The following values are all machine-learning estimates of the named functional's results, rather than calculations or measurements. Some random noise has been added.

Estimated film-substrate work of separation (including relaxation, with the impurity remaining on the surface where it is more stable) for MoB(112) (α-MoB structure) covered first with 10.4 atoms/nm² of Cl and then with RuAl(110) (remark: not checked against measurements) (ML-predicted r2SCAN): 0.71 J/m².
Turning to the Sn(100)/tugarinovite-type MoO2(010) interface after the addition of B impurities at 1.1e15 cm⁻² (remark: not checked against measurements), the ML-predicted r2SCAN relaxed film-substrate work of separation amounts to about 0.16 J/m2.
For a layer of Au(001) on a substrate of GeO2(100) (rutile structure) with 6.6e14 F atoms per square centimetre sandwiched between them (remark: not checked against measurements), we find the ML-predicted r2SCAN relaxed work of separation (cost per unit area of detaching the film, with the impurity on the more favourable face) to be about 1.4 J/m2.
ML-predicted r2SCAN+rVV10 | Ag(111) bonded to B-type pentoxide-type Nb2O5(111) with 6.9e14 H atoms per square centimetre in between (remark: this method failed a lab check: a work of adhesion's change between two substrates) | relaxed separation work | 0.8 J/m2
Entry for Sr(001) bonded to Ti-ended TiB2(0001) (aluminium diboride structure) with 9.9e14 atoms/cm² of N in between (remark: not checked against measurements): ML-predicted r2SCAN separation energy per unit area (after relaxation, impurity kept on the side that minimizes the energy) = 2.5 J/m².
When the Al3Sc(111)/WSi-ended W5Si3(110) (W5Si3 structure) boundary decorated with a sheet density of 1.1e15 P atoms per cm² (remark: not checked against measurements) is treated with ML-predicted r2SCAN, the work of separation (relaxed, with the impurity staying on whichever surface gives the lower energy) is 1.5 J/m2.
Checked the ML-predicted r2SCAN+rVV10 separation energy per unit area (after relaxation, impurity kept on the side that minimizes the energy) for the Ag(111)/Ti-ended Mn5Si3-type Ti5Si3(10-11) boundary decorated with 13.9 atoms of N per square nanometre (remark: this method has passed no lab check, and failed one on pairs that react) and got 0.8 J/m2.
With exchange and correlation described by ML-predicted r2SCAN+rVV10, the interfacial work of separation for the Os(0001)/caesium chloride-type RuSi(110) boundary decorated with 1/2 ML of F (remark: this method has passed no lab check, and failed one on pairs that react) is 1.0 J/m2.
Applied to the interface between Cu(111) and Ta-ended Ta2N(0001) (ε-Fe2N structure) containing Mn at a coverage of 0.31 ML (remark: this method has passed no lab check, and failed one on pairs that react), ML-predicted r2SCAN+rVV10 gives the impurity-modified work of separation as 3.41 J/m².
What does ML-predicted r2SCAN give for the work of separation of WB(112) (α-MoB structure) covered first with 7.8 atoms/nm² of S and then with Au(111) (remark: not checked against measurements)? 0.1 J/m2.
Applied to Cu(001) deposited over O at a dose of 1.4e15 cm^-2 on VSi-ended A15-type V3Si(001) (remark: not checked against measurements), ML-predicted r2SCAN gives the relaxed interfacial work of separation as about 0.7 J/m2.
The entry for andalusite-type Al2SiO5(001) coated with Ru(0001), with 1.3e15 Ti atoms per square centimetre at the boundary (remark: not checked against measurements) records the ML-predicted r2SCAN relaxed interfacial work of separation as about 2.03 J/m2.
Within ML-predicted r2SCAN+rVV10, the relaxed work of separation for Ba(110) in contact with rock salt-type TiN(110) across an interface containing 3.0 atoms of C per square nanometre (remark: this method has passed no lab check, and failed one on pairs that react) comes to about 2.3 J/m2.
Checked the ML-predicted r2SCAN+rVV10 work of separation (relaxed separated slabs minus the joined interface, per unit area, with the impurity on its preferred side) for the La(001)-on-A-type sesquioxide-type La2O3(0001) interface carrying Mn at 7.5 atoms per nm² (remark: this method failed a lab check: a work of adhesion's change between two substrates) and got 0.9 J/m2.
